Surrogate-model predictions

1. interface between Al(001) and LiGaO₂(100) (β-NaFeO2 structure): surrogate r²SCAN+rVV10 (remark: this method failed a lab check: a work of adhesion's change between two substrates) interfacial cleavage energy 2 J m-2
2. C2/m Ni3Sn4(20-1) on Fm-3m La(100): surrogate r²SCAN+rVV10 work of separation (WoS) 2.8 J m-2